Estimated by a model fitted to DFT

Pt$_2$Ge$_3$(201) [Pnma]/PtAl(100) [P2$_1$3] interface; ML-r2SCAN+rVV10; work of separation (WoS) 2.26 J/m2
NbSi$_2$(10$\bar{1}$0) [P6$_2$22]/Rb$_2$Se(110) [Fm$\bar{3}$m] interface; ML-r2SCAN+rVV10 (remark: this method failed a lab check: work of separation); work of separation (WoS) 0.97 J/m2
Ir$_2$P(100) [Fm$\bar{3}$m]/Co$_2$AlSi$_2$(01$\bar{1}$1) [P$\bar{3}$m1] interface; ML-r2SCAN+rVV10; work of separation (WoS) 5.41 J/m2
P4/mmm FePd(001) on P4/nmm InBi(001); ML-r2SCAN+rVV10; work of separation (WoS) 1.92 J/m2
Sc(0001) on B-ended W2B(001) (CuAl2 structure); ML-r2SCAN+rVV10 (remark: this method has passed no lab check, and failed one on pairs that react); interfacial cleavage energy 4.21 J/m2
NiS(11$\bar{2}$0) [R3m]/TiIr$_3$(111) [Pm$\bar{3}$m] interface; ML-r2SCAN+rVV10; work of separation (WoS) 2.78 J/m2
I41/a CaWO4(001) on I-42m NiSi3P4(100); ML-r2SCAN+rVV10; work of separation (WoS) 0.41 J/m2
MnPt(101) [P4/mmm]/TaNi$_2$(001) [I4/mmm] interface; ML-r2SCAN+rVV10; work of separation (WoS) 3.9 J/m2
P63mc MoN(10-10) on Pm-3m ScPd3(100); ML-r2SCAN+rVV10; work of separation (WoS) 3.59 J/m2
TaB(010) [Cmcm]/LaSn$_3$(100) [Pm$\bar{3}$m] interface; ML-r2SCAN+rVV10; work of separation (WoS) 3.46 J/m2
HfS$_2$(0001) [P$\bar{3}$m1]/Sr$_2$Si(010) [Pnma] interface; ML-r2SCAN+rVV10; work of separation (WoS) 1.05 J/m2
Zr(0001) on Ca-ended CaTiO3(010) (orthorhombic perovskite structure); ML-r2SCAN+rVV10 (remark: this method failed a lab check: a work of adhesion's change between two substrates); interfacial cleavage energy 1.7 J/m2
PrMg$_2$(111) [Fd$\bar{3}$m]/CuAlTe$_2$(103) [I$\bar{4}$2d] interface; ML-r2SCAN+rVV10 (remark: this method failed a lab check: work of separation); work of separation (WoS) 1.81 J/m2
Cu$_3$Au(111) [Pm$\bar{3}$m]/Pt(111) [Fm$\bar{3}$m] interface; ML-r2SCAN+rVV10; work of separation (WoS) 3.51 J/m2
Ar(110) [Fm$\bar{3}$m]/Ba$_4$Sb$_2$O(001) [I4/mmm] interface; ML-r2SCAN+rVV10; work of separation (WoS) 0.1 J/m2
Pm-3m ThTe(110) on Fd-3m LaPt2(110); ML-r2SCAN+rVV10; work of separation (WoS) 2.78 J/m2
Ir(100) [Fm$\bar{3}$m]/CsICl$_2$(01$\bar{1}$2) [R$\bar{3}$m] interface; ML-r2SCAN+rVV10 (remark: this method failed a lab check: work of separation); work of separation (WoS) 1.48 J/m2
Zn(0001) on top of tetragonal zirconia-type HfO$_2$(101); ML-r2SCAN+rVV10 (remark: this method failed a lab check: a work of adhesion's change between two substrates); interfacial cleavage energy 0.48 J/m2
MoO$_2$(100) [P4$_2$/mnm]/NbSi$_2$(10$\bar{1}$0) [P6$_2$22] interface; ML-r2SCAN+rVV10; work of separation (WoS) 2.38 J/m2
Hf$_2$Ge(112) [I4/mcm]/Ti$_3$SiC$_2$(0001) [P6$_3$/mmc] interface; ML-r2SCAN+rVV10; work of separation (WoS) 4.36 J/m2
Rh(111) [Fm$\bar{3}$m]/TaRu(111) [P4/mmm] interface; ML-r2SCAN+rVV10; work of separation (WoS) 5.08 J/m2
Na(110) on top of Sc-ended ScB$_2$(11$\bar{2}$1); ML-r2SCAN+rVV10 (remark: this method has passed no lab check, and failed one on pairs that react); interfacial cleavage energy 0.78 J/m2
YPt$_2$(100) [Fd$\bar{3}$m]/LaMg$_3$(110) [Fm$\bar{3}$m] interface; ML-r2SCAN+rVV10; work of separation (WoS) 2.66 J/m2
MnPd(110) [P4/mmm]/CaIn$_2$P$_2$(10$\bar{1}$0) [P6$_3$/mmc] interface; ML-r2SCAN+rVV10 (remark: this method failed a lab check: work of separation); work of separation (WoS) 1.6 J/m2
CuS$_2$(110) [Pa$\bar{3}$]/LaS(100) [Fm$\bar{3}$m] interface; ML-r2SCAN+rVV10; work of separation (WoS) 2.55 J/m2
AgMg(110) on Ta-ended TaN(10−12) (tungsten carbide structure); ML-r2SCAN+rVV10 (remark: this method has passed no lab check, and failed one on pairs that react); interfacial cleavage energy 2.61 J/m2
TaRu(101) [P4/mmm]/TiSi(001) [Pnma] interface; ML-r2SCAN+rVV10; work of separation (WoS) 3.68 J/m2
P-3m1 Ag2F(01-11) on Fm-3m Ni(100); ML-r2SCAN+rVV10; work of separation (WoS) 2.25 J/m2
TaP(101) [I4$_1$md]/Hf(0001) [P6$_3$/mmc] interface; ML-r2SCAN+rVV10; work of separation (WoS) 4.2 J/m2
Bi$_2$In$_4$S$_9$(100) [P2$_1$/m]/GaP(110) [F$\bar{4}$3m] interface; ML-r2SCAN+rVV10; work of separation (WoS) 0.69 J/m2
CuPd(110) on top of CaMoO$_4$(112); ML-r2SCAN+rVV10 (remark: this method failed a lab check: a work of adhesion's change between two substrates); interfacial cleavage energy 0.78 J/m2
Cmcm HfGe2(010) on Fm-3m BaF2(111); ML-r2SCAN+rVV10 (remark: this method failed a lab check: work of separation); work of separation (WoS) 0.73 J/m2